# Values estimated by a neural network for real and hypothetical materials (not simulated directly)

bcc Cr, dilute solid solution of gold by ML-r²SCAN -> ΔH_sol (elemental solute reference) 1.01 eV
Ba in P6₃/mmc, No. 194, dilute solid solution of strontium by ML-r²SCAN -> ΔH_sol (elemental solute reference) 0.17 eV
W in Im-3m, dilute Sr solute by ML-r²SCAN -> ΔH_sol (elemental solute reference) 6.27 eV